orthorhombic Gd(CN₂)F (space group Cmcm, No. 63) was studied in ML-r²SCAN, where its predicted bandgap equals 2.99 eV. Within ML-r2SCAN+rVV10 with HSE06 band edges, P31c Si3N4(10-10) on I-4 Cu2ZnGeTe4(001) is found to have a valence band offset ΔEv (positive if lower in Cu₂ZnGeTe₄) of -1.90 eV. TaRu(110) [P4/mmm] on top of scandium vanadate (101) [I4₁/amd] was studied in ML-r2SCAN+rVV10 (remark: this method failed a lab check), where its work of separation per unit area equals 2.11 J/m2. Within ML-r2SCAN+rVV10, Zr₃Al₃C₅(0001) [P6₃/mmc] on top of Ba₅Nb₄O₁₅(0001) [P3̄m1] (remark: this method failed a lab check) is found to have a work of separation per unit area of 1.62 J/m2. orthorhombic BiCuHfS₄ (space group Imma, No. 74) was studied in ML-r2SCAN+rVV10, where its shear modulus μ equals 31.8 GPa. Within ML-HSE06 + spin-orbit coupling, the interface of GaP₀.₃₁₂₅As₀.₆₈₇₅ with indium arsenide, (001) orientation, at the in-plane lattice constant of Al₀.₃₇₅Ga₀.₆₂₅Sb (remark: this method failed a lab check) is found to have a valence band offset ΔEv (positive if lower in InAs) of 0.29 eV. Within ML-HSE, amorphous La48Si26Al26 oxide (remark: a learned potential made the glass) is found to have a predicted bandgap with tail states of 5.49 eV. Within ML-HSE, a-SbSe (atomic ratio Sb:Se = 16:84) (remark: a learned potential made the glass) is found to have a predicted band gap excluding tail states of 1.65 eV. Within ML-HSE, a Cr-for-Hf substitution in orthorhombic Hf₂N₂S (space group Immm, No. 71) (remark: further charges may be stable) is found to have an acceptor level (0/-1) above Ev of 0.69 eV. the interface of Cd₀.₈₁₂₅Zn₀.₁₈₇₅Se with Zn₀.₅Mg₀.₅Se₀.₅Te₀.₅, (110) orientation, at the in-plane lattice constant of InP was studied in ML-HSE06 + spin-orbit coupling (remark: this method failed a lab check), where its conduction band offset ΔEc (positive if lower in Zn₀.₁₈₇₅Cd₀.₈₁₂₅Se) equals 1.12 eV. Within ML-r²SCAN, the (101̄4) surface plane of trigonal Ni₂Al₃ (space group P3̄m1, No. 164) is found to have a γ_surf of 1.89 J/m2. an ErPt₂/zinc oxide (0001̄) Schottky junction was studied in ML-r²SCAN, where its interface energy E_int equals -1.92 J/m2. Within ML-r2SCAN+rVV10, the (101̄0) surface plane of trigonal BaLi₂GeSe₄ (space group P3₁21, No. 152) is found to have a γ_surf of 0.50 J/m2. An isolated Al impurity in hexagonal hafnium (space group P6/mmm, No. 191) was studied in ML-r²SCAN, where its heat of solution with respect to the pure elemental solute equals -0.53 eV. Within ML-r2SCAN+U, Rb3ScZn3Mo2Cl6F12 (space group Imma) is found to have a shear modulus μ of 19.3 GPa. trigonal Nb₃Cr₈Al (space group P3m1, No. 156) was studied in ML-r²SCAN, where its formation enthalpy equals 0.14 eV atom⁻¹.